These calculated values have been blurred a little, so none is exact

{"formula": "4H-SiC", "case": "Al_Si-Si_C pair", "xc": "approximate HSE06", "remark": "Al_Si–Si_C(+5) may not be converged", "defect-pair binding energy for Al_Si(0) + Si_C(+1) + 4 h⁺ → Al_Si–Si_C(+5) [eV]": 1.88}
{"formula": "wurtzite AlN", "case": "V_N vacancy", "xc": "approximate HSE06", "transition level for -1/-2 relative to the VBM [eV]": 5.61}
{"formula": "Hf0.5Zr0.5O2 in hafnia's polar orthorhombic form, with Hf and Zr in alternate (001) planes", "case": "Mg on the Hf site paired with a Sc_Hf substitution", "xc": "approximate HSE06", "remark": "the host may rearrange around Mg_Hf–Sc_Hf(0); the host may rearrange around Mg_Hf(+1); a lower state of Mg_Hf(+1) may be missing", "binding energy (positive if they attract) (Mg_Hf(+1) + Sc_Hf(-1) → Mg_Hf–Sc_Hf(0)) [eV]": 1.24}
{"formula": "monoclinic HfO2", "sg": "P21/c", "case": "single W atom replacing Hf and Si substituting for Hf on neighbouring sites", "xc": "approximate HSE06", "binding energy of the complex formed via Si_Hf(0) + W_Hf(+2) → Si_Hf–W_Hf(+2) [eV]": 0.89}
{"formula": "MgO", "sg": "Fm-3m", "case": "one Ti atom in place of a host Mg atom adjacent to substitutional N on the O site", "xc": "approximate HSE06", "binding energy (positive if they attract) (N_O(-1) + Ti_Mg(+2) → N_O–Ti_Mg(+1)) [eV]": 2.33}
{"formula": "monoclinic ZrO2", "case": "first-neighbour pair formed by a single O interstitial and the Si_Zr substitutional defect", "xc": "approximate HSE06", "remark": "the host may rearrange around Si_Zr–O_i(+2)", "binding energy for Si_Zr(0) + O_i(+2) → Si_Zr–O_i(+2) [eV]": 0.71}
{"formula": "diamond", "case": "+2 state of diffusing Sn interstitials", "xc": "approximate HSE06", "remark": "r2SCAN's barrier changed by -0.55 eV from the smaller supercell to the larger, so it may not be converged in the cell's size; In r2SCAN a form with the displaced host atom further from the guest, or the host further rearranged, lies up to 0.5 eV below the lowest compact form", "activation energy for migration (in all three dimensions) [eV]": 4.07}
{"formula": "hexagonal BN", "case": "Mg on the B sublattice next to a single Si atom replacing B", "xc": "approximate HSE06", "+2/+1 level, VBM-referenced [eV]": 0.3}
{"formula": "α-Al2O3", "case": "Y_Al-Zr_Al pair", "xc": "approximate HSE06", "remark": "some electrons of Y_Al–Zr_Al(-2) may be the host's own", "association energy for Y_Al(0) + Zr_Al(-1) + e⁻ → Y_Al–Zr_Al(-2) [eV]": 1.1}
{"formula": "silicon", "case": "Ge replacing a Si atom next to an extra, interstitial Fe atom", "xc": "approximate HSE06", "depth of the +1/0 level below the CBM [eV]": -0.07}
{"formula": "diamond-cubic Ge", "sg": "Fd-3m", "case": "Ga_Ge-Ga_Ge complex", "xc": "approximate HSE06", "binding energy (positive if they attract) (Fermi level at the conduction band's bottom) [eV]": -0.33}
{"formula": "β-Ga2O3", "sg": "C2/m", "case": "O vacancy immediately neighbouring the Ca-on-Ga substitution", "xc": "approximate HSE06", "energy of the +3/+2 transition above the valence band top [eV]": 0.02}
{"formula": "rhombohedral LaAlO3", "sg": "R-3c", "case": "F_O substitutional defect in the first coordination shell of a vacant Al site", "xc": "approximate HSE06", "remark": "the host may rearrange around F_O–v_Al(+1)", "+1/-2 thermodynamic level (from VBM) [eV]": 1.26}
{"formula": "HfSiO4", "case": "+4 state of diffusing Ti interstitials, zircon-type", "xc": "approximate HSE06", "remark": "r2SCAN's barrier changed by +0.55 eV from the smaller supercell to the larger, so it may not be converged in the cell's size", "migration barrier (along [0 0 1]) [eV]": 1.02}
{"formula": "Y3Al5O12", "case": "-1 state of mobile interstitial Br, garnet", "xc": "approximate r2SCAN", "remark": "In r2SCAN a form with the displaced host atom further from the guest, or the host further rearranged, lies up to 0.9 eV below the lowest compact form", "diffusion barrier (in all three dimensions) [eV]": 0.57}
{"formula": "wurtzite GaN", "case": "Mg_Ga substitution beside C on the N site", "xc": "approximate HSE06", "(-1/-2) level measured from the valence band maximum [eV]": 2.35}
{"formula": "cubic ZnTe", "case": "complex of Al substituting for Zn and P substituting for Te", "xc": "approximate HSE06", "pair binding energy (Al_Zn(+1) + P_Te(-1) → Al_Zn–P_Te(0)) [eV]": 0.79}
{"formula": "InGaZnO4", "sg": "P2/m", "case": "Li on Zn's site next to Si on Ga's site, an ordered alloy", "xc": "approximate HSE06", "binding energy of the neutral pair [eV]": 2.75}
{"formula": "molybdenite (MoS2)", "sg": "P63/mmc", "case": "O_S substitutional defect as a nearest neighbour of substitutional F on the S site", "xc": "approximate HSE06", "position of the 0/-1 level above the VBM [eV]": 1.6}
{"formula": "CuAu-I ordered InGaAs2", "sg": "P-4m2", "case": "Si substituting for Ga beside Si substituting for Ga, an ordered alloy", "xc": "approximate HSE06", "remark": "Si_Ga–Si_Ga(+2) can rearrange into a lower defect", "complex binding energy with E_F at mid-gap [eV]": -0.62}
{"formula": "zinc-blende GaP", "case": "Zn in place of one Ga atom next to the Ga vacancy", "xc": "approximate HSE06", "remark": "the host may rearrange around Zn_Ga–v_Ga(-2); Zn_Ga–v_Ga can rearrange into a lower defect", "-2/-3 charge-state transition energy above the VBM [eV]": 1.03}
{"formula": "alpha-quartz SiO2", "sg": "P3221", "case": "nearest-neighbor pair of Hf replacing a Si atom and a C_O substitution", "xc": "approximate HSE06", "remark": "C_O–Hf_Si(-1) has rearranged away from the named sites", "stabilization energy of the pair in C_O(-1) + Hf_Si(0) → C_O–Hf_Si(-1) [eV]": 0.1}
{"formula": "cubic Sc2O3", "sg": "Ia-3", "case": "nearest-neighbor pair of a H_i interstitial and a N atom occupying an O site", "xc": "approximate HSE06", "binding energy (positive if they attract) (N_O(-1) + H_i(+1) → N_O–H_i(0)) [eV]": 1.64}
{"formula": "ZnO", "case": "+1 state of interstitial Au, wurtzite", "xc": "approximate HSE06", "long-range migration barrier (in all three dimensions) [eV]": 0.95}